Properties predicted by machine learning for possibly hypothetical materials (not first-principles results).

| formula | symmetry | system | method | result |
|---|---|---|---|---|
| LiAl2O2N | Pnnm | (110) surface | ML-DFT (r2SCAN) | VBM depth below vacuum 4.97 eV |
| triclinic MoO(AsO₄) | P1 | - | ML-hybrid DFT (HSE06) | ε_s 10.4 |